{"compound": "crystalline Zr3WC4/Al2O3, with 2 O/nm² at the interface", "method": "ML-r²SCAN", "remark": "a learned potential made the glass", "unrelaxed work of separation [J/m²]": 2.94}
{"compound": "Pt3Cd/ZrO2", "method": "ML-r²SCAN", "remark": "a learned potential made the glass", "unrelaxed work of separation [J/m²]": 1.31}
{"compound": "BaV/HfO2", "method": "ML-r²SCAN", "remark": "a learned potential made the glass", "unrelaxed work of separation [J/m²]": 2.48}
{"compound": "crystalline HfTi on amorphous HfO2", "method": "ML-r²SCAN", "remark": "a learned potential made the glass", "unrelaxed work of separation [J/m²]": 4.27}
{"compound": "crystalline HfTa/SiO2", "method": "ML-r²SCAN", "remark": "a learned potential made the glass", "unrelaxed work of separation [J/m²]": 3.12}
{"compound": "crystalline MoW/HfO2", "method": "ML-r²SCAN", "remark": "a learned potential made the glass", "unrelaxed work of separation [J/m²]": 2.62}
{"compound": "crystalline CAlN2/Al2O3", "method": "ML-r²SCAN", "remark": "a learned potential made the glass", "unrelaxed work of separation [J/m²]": 1.93}
{"compound": "Bi3Hf on amorphous ZrO2 with 2 O/nm² between them", "method": "ML-r²SCAN", "remark": "a learned potential made the glass", "unrelaxed work of separation [J/m²]": 2.30}
{"compound": "VCu/ZrO2", "method": "ML-r²SCAN", "remark": "a learned potential made the glass", "unrelaxed work of separation [J/m²]": 2.21}
{"compound": "Pd3Co on amorphous Al2O3", "method": "ML-r²SCAN", "remark": "a learned potential made the glass", "unrelaxed work of separation [J/m²]": 1.15}
{"compound": "SrSn/SiO2", "method": "ML-r²SCAN", "remark": "a learned potential made the glass", "unrelaxed work of separation [J/m²]": 1.64}
{"compound": "Sn/HfSiO4", "method": "ML-r²SCAN", "remark": "a learned potential made the glass", "unrelaxed work of separation [J/m²]": 0.26}
{"compound": "crystalline Pd3Hf/Al2O3", "method": "ML-r²SCAN", "remark": "a learned potential made the glass", "unrelaxed work of separation [J/m²]": 2.44}
{"compound": "Pb3Ir on amorphous Al2O3", "method": "ML-r²SCAN", "remark": "a learned potential made the glass", "unrelaxed work of separation [J/m²]": 0.24}
{"compound": "Ga3Be on amorphous ZrO2 with 7 O/nm² between them", "method": "ML-r²SCAN", "remark": "a learned potential made the glass", "unrelaxed work of separation [J/m²]": 3.71}
{"compound": "largely disordered HfNi/Al2O3", "method": "ML-r²SCAN", "remark": "a learned potential made the glass", "unrelaxed work of separation [J/m²]": 4.07}